compound	symmetry	case	theory	remark	result
Ca3Cu3AgRh3F21	No. 2	-	ML-DFT (r2SCAN)	-	shear modulus G 23.2 GPa
Cd2SeTe (110) with a Nb6C5 overlayer	-	-	ML-DFT (r2SCAN)	-	interface energy 1.26 J m⁻²
Si (100) with an YPt2 overlayer, with La segregation	-	-	ML-r2SCAN with HSE06 band edges	this method failed a lab check	n-type barrier height 0.44 eV
Y2Zn2TaN5	No. 11	-	ML-r2SCAN+rVV10	-	shear modulus G 91 GPa
Pb0.5Ca0.5HfO3/LaLu0.75Sc0.25O3 interface on a (001) Ca0.5Pb0.5HfO3 substrate	-	-	an ML model of a dielectric-dependent hybrid+SOC	this method failed a lab check	Ec(second layer) - Ec(first layer) 1.47 eV
PtHfO4	No. 10	temperature: 300	ML-DFT (r2SCAN)	-	average lattice thermal conductivity κL at 300 K without isotope scattering (Boltzmann transport equation, r2SCAN) 23.8 W/mK
In0.5Ga0.5P/In0.1875Al0.8125As0.875P0.125 on InP(001)	-	-	ML-HSE06+SOC	this method failed a lab check	Ev(first layer) - Ev(second layer) 0.09 eV
Re3Bi/a-HfSiO4 interface	-	-	ML-DFT (r2SCAN)	a learned potential made the glass	unrelaxed work of adhesion 0.11 J m⁻²
amorphous Se0.52Ge0.36S0.12	-	-	ML-r2SCAN with HSE06's shift	a learned potential made the glass; this method failed a lab check	predicted Tauc gap energy ET 1.50 eV
Sr3Ta6Si4O26	No. 189	Ti_{Ta} center	ML-hybrid DFT (HSE06)	further charges may be stable	acceptor ionization energy (-/0) 1.16 eV
Fm-3m RbCl(100) on P43212 ZnP2(001)	-	-	ML-r2SCAN+rVV10 with HSE06 band edges	-	Ev(film) - Ev(substrate) -3.09 eV
Mn2CoGeRh2O8	No. 146	-	ML-r2SCAN+U	-	B0 190 GPa
Cu3IO5F3	No. 65	-	ML-DD-r2SCANH with spin-orbit coupling	-	predicted bandgap 2.34 eV
R-3m PdCoO2(0001) on Immm Na2PtO2(011)	-	-	ML-r2SCAN+rVV10	this method failed a lab check	work of separation (WoS) 1.71 J m⁻²
H in the Al matrix (T = 650 K)	-	-	ML-DFT (r2SCAN)	-	GB segregation free energy -0.19 eV
Rh	Im-3m	dilute Si solute	ML-DFT (r2SCAN)	-	E_sol relative to the pure solute element -1.67 eV
zirconium germanate (ZrGeO4)	No. 141	(110) surface plane, from the bulk band edges	ML-hybrid DFT (HSE06)	-	E_vac − E_VBM 9.20 eV
GdH2At	No. 164	-	ML-hybrid DFT (HSE06)	-	predicted bandgap 2.33 eV
Sc5HfIr6	No. 155	-	ML-DFT (r2SCAN)	-	formation energy per atom -1.09 eV/atom
BaAu3Ge	No. 107	-	ML-DFT (r2SCAN)	-	B0 73 GPa
Cu2InPt3	No. 71	-	ML-DFT (r2SCAN)	-	formation energy per atom -0.29 eV/atom
amorphous Ta0.81Si0.09Mg0.1Ox	-	-	ML-r2SCAN+rVV10	a learned potential made the glass	formation energy per atom (E_form) -3.02 eV/atom
amorphous Hf90Lu10 oxynitride with 59% N	-	-	ML-r2SCAN+rVV10	a learned potential made the glass	formation energy per atom (E_form) -2.53 eV/atom
YMo2Fe10	No. 71	-	ML-DFT (r2SCAN)	-	ħω_p 2.57 eV